Rough figures, taken from calculations and perturbed at random.

For XeF3(10-1) [P21/c] deposited on Sb2TeSe2(0001) [R3m], the VBO (film − the substrate) at the approximate r2SCAN+rVV10 with HSE06 band edges level of theory is -2.91 eV.
The short answer is that the approximate HSE 3D migration barrier for the hafnium–vacancy pair moving on the indium sublattice in InP (indium phosphide) (doubly negative) is about 2.06 eV.
Applied to Al on Hf's site next to interstitial H in HfZrO4 (Pc, an ordered alloy), approximate HSE gives the binding energy (neutral pair from neutral constituents, energy cost of separating the pair) as 4.84 eV.
The short answer is that the approximate r²SCAN Gibbs free energy of grain boundary segregation for Tl in Al at 450 K is about -0.77 eV.
We report the approximate PBE0 binding energy ((F_O-V_Si) (q = -3) from F_O (q = -1) + V_Si (q = -2), energy cost of separating the pair) for a pair made of a fluorine dopant on an oxygen site and a silicon-site vacancy (F_O–V_Si) in α-quartz silica (P3221) (remark: F_O–v_Si(-3) may not be converged; the host may rearrange around v_Si(-2)) as about 6.3 eV.
The table lists the approximate HSE06 + SOC change in electron Schottky barrier height for As for Si in plane 4 (site 1, with 4 Si as neighbours) at a contact of amorphous Mo0.33Si0.67 on Si, sample 1 as -0.57 eV.
For Sb substituting for Si in atomic plane 5 of the interface between amorphous Ni0.50(Si,Ge)0.50 and Si0.5Ge0.5 (site 2, coordinated by 3 Ge and 1 Si, sample 4), the change in electron Schottky barrier height at the approximate r2SCAN (VASP, relaxed, k points: 4, spin orbit: False) level of theory is -0.9 eV.
Note on Co_i migration in LaAlO3 (lanthanum aluminate) (R-3c, rhombohedral, singly positive) (remark: At the highest saddle the closed shell isn't the lowest electronic state; If the spin changes on the way, to 2 unpaired electrons, the barrier in r2SCAN could be as low as 1.99 eV; If the spin changes on the way, to 2 unpaired electrons, the barrier in HSE06 could be as low as 1.74 eV): upper limit of the migration energy for three-dimensional diffusion with approximate r²SCAN is about 3.1 eV.
For Pd_i migration in Ga2O3 (gallium oxide) (C2/m, β-phase, net charge 0), the upper limit of the migration energy for three-dimensional diffusion at the approximate r²SCAN level of theory is about 2.06 eV.
For reference, the approximate r²SCAN (−/0) thermodynamic transition level above the valence band edge for a pair made of a carbon dopant on a sulfur site and a rhenium dopant on a tungsten site (C_S–Re_W) in 2H-tungsten disulfide (P63/mmc) is about 0.3 eV.
With exchange and correlation described by approximate HSE, the binding energy (neutral pair from neutral constituents, energy cost of separating the pair) for a pair made of a germanium-site vacancy and a fluorine interstitial defect (V_Ge–F_i) in zincblende SiGe (atomically ordered alloy) (remark: v_Ge–F_i(0) can rearrange into a lower defect; v_Ge–F_i can rearrange into a lower defect; v_Ge(0) can rearrange into a lower defect; F_i can rearrange into a lower defect) is 2.78 eV.
